ML estimates for possibly hypothetical materials (not simulated directly):

When La2Al3Si2 [C2/m] is calculated with ML-r2SCAN meta-GGA, the G is 54 GPa.
We ran ML-DFT (PBEsol) on Ba8Nb3VSi4 [Fm-3m] and found that its G is 12.8 GPa.
When Y3Si7B2 [R-3m] is calculated with ML-r2SCAN meta-GGA, the G is 70 GPa.
When LaGd6BiTe6S6 [P-1] is calculated with ML-r2SCAN meta-GGA, the G is 24.0 GPa.
When TlSb4Te4 [P-3m1] is calculated with ML-r2SCAN+D4, the G is 14.4 GPa.
When MgCu5Ga2 [P-4] is calculated with ML-r2SCAN meta-GGA, the G is 40.7 GPa.
When Ra2NF [R-3m] is calculated with ML-r2SCAN meta-GGA, the G is 20.9 GPa.
When Mo2Y3 [C2/m] is calculated with ML-r2SCAN meta-GGA, the G is 31.9 GPa.